README: all listed values are machine-learned estimates of what the stated method would give and should not be cited as calculations or measurements. Some random noise has been added.

The table lists the ML-predicted r2SCAN work of adhesion (energy per area to part the interface into relaxed surfaces, leaving the impurity where the energy is lower) for Pt3Sn(111) on thortveitite-type Y2Si2O7(110) with 9.5e14 O atoms per square centimetre between them (remark: not checked against measurements) as 1.0 J/m2.
[ML-predicted r2SCAN+rVV10] The relaxed separation work for TiAl(101) on TaN-ended ε-Fe2N-type Ta2N(11-21) with an amount of N equivalent to 1/4 ML trapped beneath the film (remark: this method has passed no lab check, and failed one on pairs that react) is 3.17 J/m2.
For a single Sb atom replacing Ge adjacent to an extra Pd atom between lattice sites in Ge (Fd-3m), ML-predicted HSE06 gives the binding energy (neutral pair relative to its separate neutral parts, positive if bound) as 0.0 eV.
Here the relaxed film-substrate work of separation for TiN(001) on C49-type TiSi2(111) with 4.4 H atoms per square nanometre between them (remark: not checked against measurements) is given by ML-predicted r2SCAN as about 0.56 J/m².
The ML-predicted r2SCAN value of the relaxed work of separation (impurity left on the energetically preferred surface) for the Ir(001)-on-Fe2P-type Pd2Si(0001) interface carrying an amount of S equivalent to 1/2 ML (remark: not checked against measurements) is about 0.73 J/m².
Within the ML-predicted HSE06 approximation, the interstitial binding energy (relative to the existing neutral cluster and a distant neutral interstitial, positive if bound) for a single Zn interstitial added to a cluster of two Bi substituted next to a vacancy in Si takes the value 4.0 eV.
If you need the pair binding energy for the Ni interstitial paired with the P-on-La substitution at nearest-neighbour distance in hexagonal La2O3 (remark: all defects neutral), ML-predicted HSE06 gives about 1.9 eV.
In the ML-predicted HSE06 description of one Ba atom in place of a host Si atom and Ca substituting for Si on neighbouring sites in Si (Fd-3m), the pair binding energy (neutral charge states, negative if unbound) is 2.59 eV.
With exchange and correlation described by ML-predicted HSE06, the pairing energy (isolated neutral defects minus neutral pair, positive if bound) for ZnO with the Cu_i defect sitting right next to the Ti interstitial is 0.8 eV.
For a single Cr interstitial attached to a vacant site bordered by three S in substitutional positions in germanium, the sequential binding energy (energy with which the preformed neutral cluster holds one further neutral interstitial) expected from ML-predicted HSE06 is about 1.97 eV.
Note on the Mg(0001)-on-Hf-ended SrHfO3(101) (orthorhombic perovskite structure) interface carrying B impurities at 3.8e14 cm⁻² (remark: not checked against measurements): relaxed work of separation (cost per unit area of detaching the film, with the impurity on the more favourable face) with ML-predicted r2SCAN is about 0.79 J/m².
As for substitutional Si placed at the W (bcc)-on-Ge(110) interface (remark: an idealized interface), the segregation energy (dopant energy at the best interface site minus that inside the semiconductor) with ML-predicted r2SCAN comes out at -0.67 eV.
System: the Pd(111)-on-RuO2(110) (rutile structure) interface carrying H at 1/2 monolayer coverage (remark: not checked against measurements); functional: ML-predicted r2SCAN; relaxed work of separation (cost per unit area of detaching the film, with the impurity on the more favourable face): 0.9 J/m².
Density functional theory with ML-predicted r2SCAN puts the relaxed film-substrate work of separation for the Rh(111)/rutile-type TiO2(101) interface after the addition of S at a dose of 6.0e14 cm^-2 (remark: not checked against measurements) at 0.1 J/m².
ML-predicted HSE06 predicts the association energy (energy released on pairing, with all species neutral) for Si (Fd-3m) with an extra vanadium atom between lattice sites sitting right next to one Ag atom in an interstitial position to be 0.9 eV.
